| Compound | Symmetry | Functional | Estimated volume deformation potential of the minimum direct band gap [eV] |
|---|---|---|---|
| Si5H7ClN2NiO4 | Pna21 | ML-r2SCAN+rVV10 | 0.66 |
| SiN2S3O14 | P321 | ML-r2SCAN meta-GGA | -1.27 |
| SnO3 | Imm2 | ML-r2SCAN meta-GGA | -4.38 |
| Sr2OF2 | P42/nmc | ML-r2SCAN meta-GGA | -3.82 |
| C32Cs20Co2N2O8 | C2/m | ML-r2SCAN+rVV10 | -0.12 |
| MnSnV2O8 | P21/m | ML-r2SCAN+U | 4.94 |
| Tl2TiCl6 | Fm-3m | ML-r2SCAN+rVV10 | 1.57 |
| Zn2NGaTe4 | I-42m | ML-r2SCAN+rVV10 | -0.19 |
| KHgC2As2I | Cmcm | ML-r2SCAN+rVV10 | 1.88 |
| Rh2AlNa2KF12 | P2/c | ML-r2SCAN meta-GGA | -0.85 |
| ReMg3H7 | P63/mmc | ML-r2SCAN meta-GGA | -0.96 |